Surrogate-model predictions

rutile tin dioxide, interstitial Mn diffusion, charge state +1
functional: ML-estimated HSE06
migration barrier: 0.46 eV

4H-silicon carbide, interstitial Co diffusion, charge state +1
functional: ML-predicted r²SCAN
migration barrier: 2.23 eV

wurtzite zinc oxide, interstitial Cr diffusion, charge state +2
functional: ML-r²SCAN
migration barrier: 0.92 eV

rutile germanium dioxide, migration of the C_O–V_O pair, charge state 0
functional: estimated HSE06
migration barrier: 2.92 eV

Si3N4 (P63/m), Ti migration by the interstitial mechanism, β-phase, charge 0
functional: estimated r²SCAN
migration barrier: 0.5 eV

rock-salt magnesium oxide, interstitial N diffusion, charge state -3
functional: ML-HSE06
migration barrier: 1.95 eV

fluorite-type cobalt disilicide, migration of the Br_Si–V_Si pair
functional: ML-estimated r²SCAN
migration barrier: 2.04 eV

BeO (P63mc), vanadium migration by the interstitial mechanism, wurtzite, charge +2
functional: ML-r²SCAN
migration barrier: 1.99 eV

ZrO2 (P42/nmc), W migration by the interstitial mechanism, tetragonal, charge +4
functional: ML-predicted r²SCAN
migration barrier: 2.23 eV

rutile titanium dioxide, interstitial In diffusion, charge state +1
functional: ML-estimated r²SCAN
migration barrier: 1.2 eV

wurtzite gallium nitride, migration of the W_Ga–V_Ga pair, charge state 0
functional: estimated HSE06
migration barrier: 3.1 eV

zinc-blende ZnTe, migration of the Si_Zn–V_Zn pair, charge state -2
functional: ML-estimated r²SCAN
migration barrier: 1.69 eV

hexagonal lanthanum oxide, interstitial Ta diffusion, charge state 0
functional: ML-estimated r²SCAN
migration barrier: 1.28 eV

rock-salt titanium nitride, migration of the Pt_N–V_N pair
functional: surrogate r²SCAN
migration barrier: 3.62 eV

zinc-blende boron arsenide, interstitial Zr diffusion, charge state 0
functional: ML-estimated HSE06
migration barrier: 2.74 eV

GaSb (F-43m), I migration by the interstitial mechanism, zinc-blende, charge +1
functional: ML-estimated r²SCAN
migration barrier: 1.13 eV

wurtzite aluminum nitride, interstitial Cr diffusion, charge state +1
functional: ML-estimated r²SCAN
migration barrier: 2.15 eV

Ga2O3 (C2/m), Co migration by the interstitial mechanism, β-phase, charge 0
functional: ML-estimated HSE06
migration barrier: 0.14 eV

monoclinic hafnium oxide, interstitial Te diffusion, charge state +6
functional: ML-r²SCAN
migration barrier: 2.95 eV

rhombohedral yttrium oxyfluoride, interstitial W diffusion, charge state +2
functional: ML-estimated r²SCAN
migration barrier: 1.91 eV

Cu2O (Pn-3m), I migration by the interstitial mechanism, cuprite, charge -1
functional: ML-estimated r²SCAN
migration barrier: 0.28 eV

In2O3 (Ia-3), Cr migration by the interstitial mechanism, bixbyite, charge +2
functional: estimated r²SCAN
migration barrier: 1.23 eV

diamond-cubic carbon, migration of the Zn_C–V_C pair, charge state 0
functional: ML-estimated HSE06
migration barrier: 8.74 eV

bulk 2H-tungsten diselenide, interstitial B diffusion, charge state +1
functional: ML-r²SCAN
migration barrier: 1.11 eV